{"compound": "triclinic Mg2MnVO6", "space_group": "P1", "system": "at 300 K", "method": "ML-r2SCAN+U", "κ_lat without phonon-isotope scattering [W m⁻¹ K⁻¹]": 8}
{"compound": "orthorhombic AlCrSe3", "space_group": "Pnma", "system": "at 300 K", "method": "ML-r2SCAN+rVV10", "κ_lat without phonon-isotope scattering [W m⁻¹ K⁻¹]": 13}